Properties predicted by machine learning for known or invented materials

monoclinic AlGa3N4(010) [wurtzite (11-20)]/monoclinic In2Ge2O7(110) interface by ML-r2SCAN+rVV10 -> interfacial dipole -0.26 eV
P4/nmm AgLaOS(001) on P63mc ZnO(11-20) by ML-r2SCAN+rVV10 -> interfacial dipole -0.87 eV